Estimates from a network trained on simulations for real and hypothetical materials (not first-principles results):

ML-DD-RSH-CAM predicts that an oxygen monovacancy (VO) in triclinic C7H5LaO7S (space group P-1) (remark: further charges may be stable) has an ε(1+/0) − Ev of 2.1 eV.

ML-r2SCAN with HSE06 band edges predicts that tin substituting for gallium (SnGa) in monoclinic Ga7BN8 (space group Cm) (remark: further charges may be stable) has an ε(1+/0) − Ev of 3.3 eV.

ML-HSE06 hybrid DFT predicts that chlorine substituting for oxygen (Cl_O) in tetragonal Ta9VO25 (space group I-4) (remark: further charges may be stable) has an ε(1+/0) − Ev of 2.7 eV.

ML-r2SCAN+rVV10 with HSE06 band edges gives niobium substituting for indium (NbIn) in tetragonal Ba3InSe4Br (space group I4/mcm) (remark: further charges may be stable) an ε(1+/0) − Ev of 1.9 eV.